Rough figures, taken from calculations and perturbed at random.

As for Al on Si's site next to Ge on Si's site in β-Si3N4 (P63/m) (remark: Al_Si–Ge_Si(-3) has rearranged away from the named sites; some electrons of Al_Si–Ge_Si(-3) may be the host's own), the transition level (−1/−3) above Ev with approximate hybrid DFT (HSE06) comes out at 5.40 eV.
Approximate hybrid DFT (HSE06) predicts the pair binding energy ((Sn_Ga–H_i)⁰ formed from Sn_Ga⁺¹ + H_i⁺¹ + 2 e⁻, positive means attraction) for a defect pair of Sn substituting for Ga and a H interstitial defect in β-gallium oxide (C2/m, No. 12) to be -0.19 eV.
Approximate DFT (r2SCAN) puts the ΔE relative to the closest pair (lowest found, q = -3, d = 4.7 Å) for a defect pair of N substituting for O and a missing Mg atom in MgO (magnesium oxide) (remark: N_O–v_Mg can rearrange into a lower defect) at about -1.1 eV.
Checked the approximate DFT (r2SCAN) energy with respect to the main interfacial site when replacing Si in the silicon interior for Pb in place of Ge or Si at the interface of Ge on Si(001) (1.69×10¹⁴ per cm²) and got about 0.1 eV.
